Surrogate-model predictions

## zinc blende InP, Fe interstitial adjacent to Cd at the In position
surrogate HSE06 results
complex binding energy (neutral pair from neutral constituents, energy released on pairing): 1.5 eV

## β-Ga2O3 (C2/m), In on Ga's site next to Ta on Ga's site
ML-predicted HSE06 results
complex binding energy ((In_Ga-Ta_Ga)^•• from In_Ga^× + Ta_Ga^••, energy released on pairing): 0.03 eV

## 4H-SiC (P6_3mc, #186), C interstitial adjacent to Ti at the Si position
ML-predicted HSE06 results
remark: shallow levels aren't counted
(1+/0) CTL above the VBM: 1.36 eV

## α-Al2O3, W at the Al position adjacent to Si at the Al position
surrogate HSE06 results
complex binding energy (neutral pair from neutral constituents, energy released on pairing): 1.8 eV

## diamond (C), substitutional Sb adjacent to substitutional Ge
ML-HSE06 results
complex binding energy ((Ge_C-Sb_C)^• from Ge_C^× + Sb_C^•, energy released on pairing): -2.87 eV

## CuAu-I ordered GaInAs2 (P-4m2, #115), Ga interstitial adjacent to Nb at the In position, ordered alloy
ML-estimated HSE06 results
complex binding energy ((Nb_In-Ga_i)^•• from Nb_In^× + Ga_i^••, energy released on pairing): 0.78 eV

## diamond cubic Si, Ni interstitial adjacent to the C interstitial
ML-HSE06 results
complex binding energy (neutral pair from neutral constituents, energy released on pairing): 0.88 eV

## diamond-cubic Ge, substitutional Sb adjacent to substitutional Ga
ML-predicted HSE06 results
complex binding energy (E_F at the VBM, energy released on pairing): 0.44 eV

## m-HfO2, Sr at the Hf position adjacent to I at the O position
surrogate HSE06 results
complex binding energy ((I_O-Sr_Hf)^• from I_O^• + Sr_Hf^×, energy released on pairing): 2.3 eV

## zinc blende GaAs (F-43m, #216), C interstitial adjacent to Y at the Ga position
estimated HSE06 results
remark: shallow levels aren't counted
(2+/1+) CTL above the VBM: 0.04 eV

## wurtzite GaN, Fe hopping between interstitial positions, +3 charge state
ML-predicted r2SCAN results
migration barrier: 1.51 eV

## B4 ZnO, Cu interstitial adjacent to Mo at the Zn position
estimated HSE06 results
remark: shallow levels aren't counted
(5+/3+) CTL above the VBM: 0.29 eV

## alpha-quartz SiO2, H interstitial adjacent to Li at the Si position
ML-predicted HSE06 results
remark: shallow levels aren't counted
(2+/1+) CTL above the VBM: 0.24 eV

## anatase TiO2 (I41/amd), Al on Ti's site next to Sc on Ti's site
ML-estimated HSE06 results
complex binding energy (neutral pair from neutral constituents, energy released on pairing): 0.69 eV

## periclase (MgO), Be interstitial adjacent to Mn at the Mg position
ML-HSE06 results
complex binding energy ((Mn_Mg-Be_i)′ from Mn_Mg′ + Be_i^×, energy released on pairing): 1.29 eV

## cubic Y2O3 (Ia-3, #206), Te at the O position adjacent to Sc at the Y position
estimated HSE06 results
complex binding energy (neutral pair from neutral constituents, energy released on pairing): 0.75 eV